Calculated results with some random noise added

{"formula": "HfO2", "sg": "Pca21", "case": "N on O's site next to Si on Hf's site", "xc": "approximate HSE06", "transition level below conduction band (+1/-1) [eV]": 3.68}
{"formula": "crystalline InGaZnO4, with Ga and Zn ordered in rows", "case": "complex of W in place of one In atom and an extra, interstitial O atom", "xc": "approximate HSE06", "distance of the +3/+1 level below the conduction band [eV]": 1.9}
{"formula": "germanium", "case": "N at a site normally held by Ge next to the H interstitial", "xc": "approximate HSE06", "remark": "at or just beyond a band edge in HSE06", "CBM-referenced depth of ε(+1/0) [eV]": 1.34}
{"formula": "zinc-blende GaP", "case": "vacancy left by a missing Ga atom as a nearest neighbour of S on the P sublattice", "xc": "approximate HSE06", "energy of the 0/-1 transition below the conduction band bottom [eV]": 1.86}
{"formula": "HfZrO4", "sg": "Pc", "case": "nearest-neighbor pair of a silicon atom occupying a hafnium site and substitutional scandium on the hafnium sublattice, an ordered alloy", "xc": "approximate HSE06", "remark": "some electrons of Sc_Hf–Si_Hf(-2) may be the host's own; some electrons of Sc_Hf–Si_Hf(-3) may be the host's own", "-2/-3 level below the conduction band minimum [eV]": 0.77}
{"formula": "β-Si3N4", "sg": "P63/m", "case": "complex of the Ti_Si substitutional defect and one Si atom in place of a host N atom at nearest-neighbour separation", "xc": "approximate HSE06", "energy of the 0/-2 transition below the conduction band bottom [eV]": 1.89}
{"formula": "α-Al2O3", "case": "Zn substituting for Al next to a Zr atom occupying an Al site", "xc": "approximate HSE06", "+1/0 level below the conduction band minimum [eV]": 7.71}
{"formula": "c-Si", "case": "Ge_Si-In_Si pair", "xc": "approximate HSE06", "remark": "Ge_Si–In_Si(0) may not be converged", "charge transition level (0/-1) below the conduction band minimum [eV]": 0.65}
{"formula": "hexagonal La2O3", "case": "V_La-V_O pair", "xc": "approximate HSE06", "E_C − ε(-2/-3) [eV]": 1.18}